Output of a DFT surrogate for possibly hypothetical materials (not first-principles results).

Compound & Space group & Method & Maximum plasma energy ħω_p [eV] \\
\hline
Ba$_2$Au$_3$Sn$_4$In & #115 & ML-DFT-r2SCAN & 4.58 \\
SrSiAgGe & #166 & ML-DFT-r2SCAN & 3.39 \\
Ca$_3$AgBi$_3$ & #11 & ML-DFT-r2SCAN & 2.64 \\
Ru$_2$PdCu$_9$ & #123 & ML-DFT-r2SCAN & 4.36 \\
CoRuTe$_6$ & #148 & ML-DFT-r2SCAN & 3.15 \\
Ni3As2Se2 & R-3m & ML-DFT-r2SCAN & 4.24 \\
Ta$_3$C$_2$O$_2$ & #166 & ML-DFT-r2SCAN & 5.38 \\
HfTaAl & #107 & ML-DFT-r2SCAN & 4.33 \\
LaWC$_2$ & #62 & ML-DFT-r2SCAN & 3.20 \\
RuAl$_6$ & #63 & ML-DFT-r2SCAN & 4.11 \\
GdFe2B2C & I4/mmm & ML-DFT-r2SCAN & 3.47 \\
ZrSc$_2$NbGaPd$_{14}$ & #11 & ML-DFT-r2SCAN & 3.00 \\
Ba3Cu2Si2RhAu12 & Imma & ML-DFT-r2SCAN & 3.84 \\
Sc$_2$Ga$_5$Au$_5$ & #47 & ML-DFT-r2SCAN & 5.42 \\
TiAuAl$_6$ & #187 & ML-DFT-r2SCAN & 4.65 \\
Y$_5$As$_4$Se & #71 & ML-r2SCAN+rVV10 & 3.60 \\
SrSc$_5$Al$_4$ & #123 & ML-DFT-r2SCAN & 3.03 \\
In$_2$CoPdN & #123 & ML-DFT-r2SCAN & 4.08 \\
Th$_2$Sr$_2$P & #63 & ML-DFT-r2SCAN & 2.75 \\
In$_7$Ga$_3$Pt$_8$Au$_9$ & #156 & ML-DFT-r2SCAN & 5.67 \\
Ga$_{12}$Bi$_3$Sb & #123 & ML-r2SCAN+rVV10 & 8.51 \\
NdCuZn & #194 & ML-DFT-r2SCAN & 4.90 \\
Sc$_{14}$Al$_4$Co$_{10}$Ni$_5$Ir & #115 & ML-DFT-r2SCAN & 2.80 \\
Mg$_2$Zn$_{12}$RuPt$_4$Rh$_9$ & #5 & ML-DFT-r2SCAN & 4.83 \\